Machine-learning estimates, not calculations

P4/mmm TaRu(101) on a P42/mnm SnO2(100) substrate by ML-predicted r²SCAN+rVV10 (remark: this method failed a lab check: work of separation) => work of interfacial separation 3.39 J m-2
I4/mmm Ca2ZnN2(110) on Fm-3m Na2O(110) by ML-predicted r²SCAN+rVV10 => work of interfacial separation 0.74 J m-2
R3m NiS(02-21) on a P-3m1 MgBr2(0001) substrate by ML-predicted r²SCAN+rVV10 (remark: this method failed a lab check: work of separation) => work of interfacial separation 0.22 J m-2
Cd(0001) in contact with VSi-terminated A15-type V3Si(001) by ML-predicted r²SCAN+rVV10 (remark: this method has passed no lab check, and failed one on pairs that react) => work of separation (WoS) 2.07 J m-2
Pm-3m ZrRu(100) on a Fm-3m PaN(100) substrate by ML-predicted r²SCAN+rVV10 => work of interfacial separation 3.91 J m-2
Fm-3m Pt(100) on a Fd-3m Si(111) substrate by ML-predicted r²SCAN+rVV10 (remark: this method failed a lab check: work of separation) => work of interfacial separation 4.36 J m-2
I-4 ZnIn2Te4(100) on a Pm-3m Na3OCl(100) substrate by ML-predicted r²SCAN+rVV10 => work of interfacial separation 0.38 J m-2
Fm-3m Be2C(111) on an I-42m Cu2CdSiTe4(103) substrate by ML-predicted r²SCAN+rVV10 => work of interfacial separation 0.58 J m-2
P63/mmc Lu(10-10) on an I4/mcm Hf2Si(001) substrate by ML-predicted r²SCAN+rVV10 => work of interfacial separation 3.34 J m-2
P63/mmc Be(0001) on a Fd-3m ZrW2(100) substrate by ML-predicted r²SCAN+rVV10 => work of interfacial separation 4.13 J m-2
I4/mmm MoSi2(110) on a Fm-3m HfO2(111) substrate by ML-predicted r²SCAN+rVV10 (remark: this method failed a lab check: work of separation) => work of interfacial separation 1.07 J m-2
Au(111) in contact with orthorhombic perovskite-type LaInO3(001) by ML-predicted r²SCAN+rVV10 (remark: this method failed a lab check: a work of adhesion's change between two substrates) => work of separation (WoS) 0.92 J m-2